cubic SrTiO₃ (110)/trigonal Sm₂O₂S (011̄1) interface
functional: ML-r²SCAN+rVV10
remark: this method failed a lab check
work of separation per unit area: 1.07 J/m^2

Zn₄MgSe₅ (space group #156)
functional: ML-r2SCAN meta-GGA
remark: without LO-TO splitting
highest phonon wavenumber at q = 0 (without LO–TO splitting): 334 cm-1

amorphous Zr41Hf23Ti19U17 oxide
functional: ML-r²SCAN+rVV10
remark: a learned potential made the glass
Young's modulus E: 124 GPa

Ge₁₃H₁₀BrNO (space group #8)
functional: ML-HSE06 hybrid DFT
estimated electronic band gap: 1.88 eV

Zn₃CuCa(112) (space group #63)
functional: ML-r2SCAN meta-GGA
surface energy per unit area: 0.95 J/m^2

NaSb₃O₄Cl₂ (space group #38)
functional: ML-r2SCAN meta-GGA
static relative permittivity: 36.7

tetragonal TiSb₂ (101)/cubic GaAs (100) interface, lattice match 2
functional: ML-r²SCAN+rVV10
remark: this method failed a lab check
work of separation per unit area: 1.27 J/m^2

Al₂CoGa (space group #63)
functional: ML-r2SCAN meta-GGA
resistivity ρ at 300 K: 25.7 μΩ·cm

NaCa2TcH6 (space group Fm-3m)
functional: ML-r2SCAN meta-GGA
CBM effective mass: 1.05 m₀

Zn₂LiGe (space group #225)
functional: ML-r2SCAN meta-GGA
formation enthalpy: -0.02 eV per atom

InGaAs (In fraction 0.375)/InAlAs (In fraction 0.5625) heterojunction, coherently strained to (001)-oriented In₀.₂₅Ga₀.₇₅As
functional: ML-HSE06+SOC
remark: this method failed a lab check
barrier height for electrons going from In₀.₃₇₅Ga₀.₆₂₅As to In₀.₅₆₂₅Al₀.₄₃₇₅As: 0.39 eV

VNbAl₂Te₆(100) (space group #15)
functional: ML-r²SCAN+rVV10
valence band maximum below the vacuum level: 4.81 eV

Ca3Y2Hf5N10 (space group C2/m), (100) surface
functional: ML-r2SCAN meta-GGA
workfunction: 1.59 eV

crystalline Os₃Tc/HfO₂ interface
functional: ML-r2SCAN meta-GGA
remark: a learned potential made the glass; this method failed a lab check
Φm,eff: 4.47 eV

SrMnCr2O8 (space group P-3m1), (10-12) surface, from the bulk band edges
functional: ML-r2SCAN meta-GGA
valence band maximum below the vacuum level: 6.64 eV

Nb₀.₆Si₀.₄O₂.₃/SiGe gate stack
functional: ML-r²SCAN with hybrid band edges
remark: a learned potential made the glass; this method failed a lab check
conduction band offset (Nb₀.₆Si₀.₄O₂.₃ relative to SiGe): 0.77 eV

Pm-3m Ti3AlC(100) on Cmcm CrB(010), fit 3
functional: ML-r²SCAN+rVV10
remark: this method failed a lab check
work of separation per unit area: 5.55 J/m^2

lanthanum rhodate (space group #62)
functional: ML-r2SCAN meta-GGA
remark: without LO-TO splitting
highest phonon wavenumber at q = 0 (without LO–TO splitting): 601 cm-1

orthorhombic CaTiO₃ (010)/tetragonal Ba₂HfS₄ (001) interface
functional: ML-r²SCAN+rVV10
remark: this method failed a lab check
work of separation per unit area: 1.24 J/m^2

Ta3Mo2Bi2 (space group I4/mmm)
functional: ML-r2SCAN meta-GGA
formation enthalpy: -0.03 eV per atom

Ti(0001) on BaO-ended BaZrO3(001) (cubic perovskite structure)
functional: ML-r²SCAN+rVV10 with HSE06 band edges
n-type Schottky barrier height: 0.43 eV

Cu₆Be₆CaSr₉BaAs₁₃ (space group #1)
functional: ML-HSE06 hybrid DFT
estimated electronic band gap: 0.05 eV

Ru(0001) on LaScO3(010) (orthorhombic perovskite structure)
functional: ML-r²SCAN+rVV10
remark: this method failed a lab check
interface separation energy: 1.50 J/m^2

YPt₂ in contact with InAlAs₂ (001)
functional: ML-r2SCAN meta-GGA
interface energy: 0.37 J/m^2

BaSiP₂O₈ (space group #12), K at the Ba position
functional: ML-HSE06 hybrid DFT
remark: further charges may be stable
(+/0) level relative to the valence band maximum: 0.15 eV

Lu₄H₂I₆BrCl₃ (space group #156)
functional: ML-r²SCAN+rVV10
mh: 1.88 m₀

In₀.₁₈₇₅Ga₀.₈₁₂₅As₀.₆₂₅Sb₀.₃₇₅/InP heterojunction, coherently strained to (001)-oriented In₀.₃₇₅Al₀.₆₂₅As
functional: ML-HSE06+SOC
remark: this method failed a lab check
barrier height for electrons going from In₀.₁₈₇₅Ga₀.₈₁₂₅As₀.₆₂₅Sb₀.₃₇₅ to InP: -0.01 eV

bilayer Cu2SnS4
functional: ML-r²SCAN+rVV10
remark: this method failed a lab check
separation energy per unit area: 0.380 J/m^2

TaFeCa₂O₆ (space group #14)
functional: ML-PBEsol+U
static relative permittivity: 38.4

Co₇CrHf₂Y₆ (space group #65)
functional: ML-r2SCAN meta-GGA
G: 48.8 GPa

a-Si₀.₀₉As₀.₂₅Sb₀.₁₂Te₀.₂S₀.₃₄
functional: ML-r²SCAN+D3
remark: a learned potential made the glass
per-atom formation energy: -0.16 eV per atom

WMoSe4 (space group Amm2), neutral Se vacancy, Se-rich
functional: ML-r²SCAN+rVV10
E_f: 3.04 eV